Approximate values: calculated results with some random noise added.

With the approximate r2SCAN functional, the free energy of segregation to grain boundaries for Te in Ag at 800 K works out to -0.23 eV.
The approximate r2SCAN free energy of segregation to grain boundaries for Cr in the Ru matrix (T = 450 K) is about -0.23 eV.
For Sn in Co at 400 K, the free energy of segregation to grain boundaries at the approximate r2SCAN level of theory is about -0.66 eV.
Checked the approximate r2SCAN free energy of segregation to grain boundaries for O in the Ir matrix (T = 800 K) and got about -1.34 eV.
Within the approximate r2SCAN approximation, the free energy of segregation to grain boundaries for Mn in the Ti matrix (T = 400 K) takes the value about -0.2 eV.
Q: What is the approximate r2SCAN free energy of segregation to grain boundaries for Sc in the Mo matrix (T = 500 K)? A: about -0.7 eV.
When Hf in Au at 850 K is treated with approximate r2SCAN, the free energy of segregation to grain boundaries is -0.19 eV.
With the approximate r2SCAN functional, the free energy of segregation to grain boundaries for Mn in the Ru matrix (T = 600 K) works out to -0.11 eV.
The predicted free energy of segregation to grain boundaries for Pt in the Ni matrix (T = 550 K), using approximate r2SCAN, is about -0.33 eV.
